* tetragonal HfSiS(001)/cubic Li2O(111) interface: ML-r²SCAN+rVV10 with HSE06 band edges (remark: this method failed a lab check) Schottky barrier to the valence band 1.1 eV
* cubic Cu(110)/cubic ScPdSb(110) interface: ML-r²SCAN+rVV10 with HSE06 band edges (remark: this method failed a lab check) Schottky barrier to the valence band -0.1 eV
* orthorhombic NiGe(001)/trigonal CaSb2O6(10-12) interface: ML-r²SCAN+rVV10 with HSE06 band edges (remark: this method failed a lab check) Schottky barrier to the valence band 3.9 eV
* Fm-3m TiN(100) on Cmcm La3TaO7(001): ML-r²SCAN+rVV10 with HSE06 band edges (remark: this method failed a lab check) Schottky barrier to the valence band 3.7 eV
* rhombohedral Pt3Te4(0001)/tetragonal TlInSe2(110) interface: ML-r²SCAN+rVV10 with HSE06 band edges (remark: this method failed a lab check) Schottky barrier to the valence band 0.2 eV
* tetragonal NbP(001)/rhombohedral GeTe(11-20) interface: ML-r²SCAN+rVV10 with HSE06 band edges (remark: this method failed a lab check) Schottky barrier to the valence band 0.1 eV
* Pm-3m YB6(110) on P-3m1 MgO2H2(0001): ML-r²SCAN+rVV10 with HSE06 band edges (remark: this method failed a lab check) Schottky barrier to the valence band 3.6 eV
* cubic YMg(111)/tetragonal Bi2O2Se(101) interface: ML-r²SCAN+rVV10 with HSE06 band edges (remark: this method failed a lab check) Schottky barrier to the valence band 1.6 eV
* cubic Cu(100)/cubic TlCl(100) interface: ML-r²SCAN+rVV10 with HSE06 band edges (remark: this method failed a lab check) Schottky barrier to the valence band 1.7 eV
* cubic Ag(100)/tetragonal TlSe(110) interface: ML-r²SCAN+rVV10 with HSE06 band edges (remark: this method failed a lab check) Schottky barrier to the valence band 0.4 eV
* rhombohedral Ni3Se2(10-11)/cubic TiPtSn(110) interface: ML-r²SCAN+rVV10 with HSE06 band edges (remark: this method failed a lab check) Schottky barrier to the valence band 0.4 eV
* hexagonal Nb2GaC(0001)/cubic MgSc2S4(110) interface: ML-r²SCAN+rVV10 with HSE06 band edges (remark: this method failed a lab check) Schottky barrier to the valence band 2.4 eV
* tetragonal IrO2(100)/rhombohedral RbTmO2(10-14) interface, coincidence cell 2: ML-r²SCAN+rVV10 with HSE06 band edges (remark: this method failed a lab check; 4f levels left out) Schottky barrier to the valence band 1.8 eV
* tetragonal W2B(001)/cubic CdTe(110) interface: ML-r²SCAN+rVV10 with HSE06 band edges (remark: this method failed a lab check) Schottky barrier to the valence band 1.5 eV
* tetragonal MnIr(101)/monoclinic La2Si2O7(001) interface: ML-r²SCAN+rVV10 with HSE06 band edges (remark: this method failed a lab check) Schottky barrier to the valence band 3.7 eV
* Pm-3m YZn(110) on P3121 Se(10-10): ML-r²SCAN+rVV10 with HSE06 band edges (remark: this method failed a lab check) Schottky barrier to the valence band 0.6 eV